The following values are all machine-learning estimates of the named functional's results, rather than calculations or measurements. Some random noise has been added.

The total association energy (energy released when the vacancy and all dopants come together, all species neutral) that ML-HSE06 assigns to a vacancy decorated with three Bi and one Se on adjacent substitutional sites in Si (Fd-3m) is about 7.9 eV.
Density functional theory with ML-r2SCAN+rVV10 puts the relaxed film-substrate work of separation for Al(001) on TiO2(110) (rutile structure) with an amount of Cr equivalent to 1.08 ML trapped beneath the film (remark: this method failed a lab check: a work of adhesion's change between two substrates) at 2.3 J/m2.
In this work, the work of adhesion (energy per area to part the interface into relaxed surfaces, leaving the impurity where the energy is lower) for Cr(110)/N-ended TaN(0001) (tungsten carbide structure) with a sheet density of 4.0e14 Cr atoms per cm² between film and substrate (remark: this method has passed no lab check, and failed one on pairs that react) at the ML-r2SCAN+rVV10 level is 3.9 J/m².
What does ML-r2SCAN give for the segregation energy (minimum dopant energy over interface sites minus its energy within the semiconductor) of interstitial Ru sitting between the amorphous Y0.9Hf0.1O1.55 film and the SiGe3(001) surface (remark: an idealized interface; a learned potential made the glass)? -0.90 eV.
